# Output of a DFT surrogate for possibly hypothetical materials (not calculations)

| Formula | Space group | System | Method | Remark | Result |
|---|---|---|---|---|---|
| Rb2Cd2Ag3SBr6Cl | No. 2 | - | ML-r2SCAN+rVV10 | - | modulus of rigidity 7 GPa |
| CdSeO4 | No. 15 | - | ML-r2SCAN | without LO-TO splitting | top zone-centre optical mode 900 1/cm |
| Pd alloyed with B (T = 400 K) | - | - | ML-r2SCAN | - | Gibbs free energy of grain boundary segregation -0.4 eV |
| VN(001) with a Nb(110) overlayer | - | - | ML-r2SCAN+rVV10 | this method failed a lab check | work of separation 3.0 J m-2 |
| InGaSb (In fraction 0.5)/InAlSb (In fraction 0.4375), strained to Al0.5Ga0.5Sb (001) | - | - | ML-HSE06+SOC | this method failed a lab check | VBO (first layer − the second layer) 0.3 eV |
| Fr3Li3YP3 | No. 1 | - | ML-r2SCAN+rVV10 | - | modulus of rigidity 12 GPa |
| cubic CaO(100) with an orthorhombic Ca2SiO4(010) overlayer, fit 2 | - | - | ML-r2SCAN+rVV10 with HSE06 band edges | - | VBO (film − the substrate) -0.9 eV |
| YLuO3/BaZr0.25Ti0.75O3 on SrZrO3(001) | - | - | an ML model of a dielectric-dependent hybrid+SOC | this method failed a lab check | CBO (second layer − the first layer) -3.2 eV |
| non-crystalline silicon magnesium barium oxide (Si0.52Mg0.29Ba0.19O1.52) | - | - | ML-r2SCAN with HSE06's shift | a learned potential made the glass; this method failed a lab check | predicted band gap energy by the Tauc method 6.1 eV |
| monolayer ZrS3 on Ti(0001) | - | - | ML-r2SCAN+rVV10 | - | rigid work of separation 6.5 J m-2 |
| Ba0.5Pb0.5ZrO3/YInO3, strained to KTaO3 (001) | - | - | an ML model of a dielectric-dependent hybrid+SOC | this method failed a lab check | VBO (first layer − the second layer) 0.5 eV |
| amorphous Ta59Nb27Na14 oxide | - | - | ML-r2SCAN | a learned potential made the glass | static k value 19 |
| ZnGa2O4 | No. 74 | substitutional nitrogen on the oxygen site (N_O) | ML-r2SCAN with HSE06 band edges | further charges may be stable | transition level ε(0/-) measured from the VBM 1.7 eV |
| BaMg3Te4 | No. 140 | (1 0 2) surface plane | ML-r2SCAN+rVV10 | - | γ_surf 0.5 J m-2 |
| 1L-MoS2 on a Cu(110) electrode | - | - | ML-r2SCAN+rVV10 with HSE06 band edges | this method failed a lab check | n-type Schottky barrier 0.5 eV |
| V2Cd2C | P-3m1 | - | ML-r2SCAN | - | compression modulus 125 GPa |
| non-crystalline Se-As-Sc (31 at.% As and 26 at.% Sc, balance Se) | - | - | ML-r2SCAN | a learned potential made the glass | static k value 18 |
| LaTbFe2IrO9 | No. 14 | - | ML-r2SCAN+U | without LO-TO splitting | top zone-centre optical mode 722 1/cm |
| Ti5Ga3 | No. 193 | (11-22) surface plane | ML-PBEsol | - | workfunction 4.1 eV |
| Mo2Ge | No. 63 | - | ML-r2SCAN | - | modulus of rigidity 110 GPa |
| Na3PaU2N6 | C2/m | (021) surface, from the bulk band edges | ML-HSE06 | - | E_vac − E_VBM 3.6 eV |
| perovskite NdScO3 | - | - | ML-r2SCAN+U | - | electron effective mass m* 1.6 mₑ |
| ZnCdSe (Zn fraction 0.5)/In0.125Al0.625Ga0.25As, strained to InAs0.4375P0.5625 (110) | - | - | ML-HSE06+SOC | this method failed a lab check | CBO (second layer − the first layer) 0.4 eV |
| SrSi9Ge4 | I4/mcm | (101) surface | ML-r2SCAN | - | γ_surf 1.0 J m-2 |
| FeGa3B4 | Pm | (012) surface | ML-r2SCAN | - | H2O adsorption energy (r2SCAN) -0.5 eV |
| TaPd2/AlGaN2(0001) interface | - | - | ML-r2SCAN with HSE06 band edges | this method failed a lab check | n-type Schottky barrier 1.4 eV |
| Th4Tl5Os2 | No. 115 | - | ML-PBEsol | - | bulk resistivity at room temperature 96 μΩ cm |
| Ag2SnSe3 | No. 44 | - | ML-r2SCAN+rVV10 | - | plasma energy ħω_p 0.4 eV |
| amorphous La94Mg6 oxide | - | - | ML-r2SCAN+rVV10 | a learned potential made the glass | formation energy relative to the pure elements -3.6 eV per atom |
| ordered Hg0.25Mg0.75Te | No. 121 | magnesium-on-mercury antisite defect (Mg_Hg), growth conditions giving the lowest defect formation energy | ML-r2SCAN+rVV10 with HSE06 band edges | further charges may be stable | defect formation enthalpy with the Fermi energy at midgap 0.0 eV |
| Tl(0001) on LaAlO3(10−10) (rhombohedral perovskite structure) | - | - | ML-r2SCAN+rVV10 | this method failed a lab check | work of separation 0.5 J m-2 |
| Pm-3m CoAl(110) on Fm-3m ZrO2(111) | - | - | ML-r2SCAN+rVV10 with HSE06 band edges | this method failed a lab check | n-type Schottky barrier 1.3 eV |